Estimates, from a fitted model

Columns: ML-estimated phonon thermal conductivity [W/(m K)]; ML-estimated rigidity modulus [GPa]; ML-estimated Debye temperature Θ_D [kelvins]; ML-estimated mean atomic volume [Å³]
SnS1.1Se0.9: 4.22, 20.1, 203, 24
TiZn2Si2 [P-3m1, No. 164]: 6.4, 64, 466, 15.3
EuCrP3: 5.3, 49.3, 346, 18.1
HoAgSe2: 0.88, 24.0, 201, 25
TaBi4Er7: 2.22, 35.4, 190, 27
Sr0.94S2Fe2Sb12.08: 1.12, 38.5, 253, 25
Ce4Si3Te16Ga3: 0.99, 17.9, 179, 32
RbCu: 1.83, 4.25, 119, 38
Ca0.267Sr0.623Co4Sb12.02: 2.05, 53, 289, 23
SrAg2Se2: 0.93, 20.8, 202, 24
Lu2Se1.85S1.15: 5.2, 32.1, 230, 25
NbAlIn2: 6.9, 72, 358, 19.2
Nb0.85Co0.9Ni0.1Sb: 3.43, 71, 354, 17.5
Sr2SClO2: 1.85, 25.1, 291, 20
Co8.38Fe0.62S8: 11.4, 62, 427, 14.2
TbFe4Sb12 [Im-3]: 1.28, 57, 300, 22
GdOAs: 4.85, 46.7, 307, 18.0
Al4PN3: 59, 97, 780, 12.4
CdAg2GeTe4: 0.66, 14.1, 162, 31
Si0.97Al0.03SbTe3: 0.82, 14.1, 177, 32
MgZn2Sb2 [P-3m1]: 1.48, 19.2, 226, 24
Tm0.0085Nb0.8415CoSb: 4.19, 75, 369, 17.7
K2InP2: 1.31, 12.1, 223, 30
Nb0.688CoSbO0.172: 3.58, 74, 361, 17.2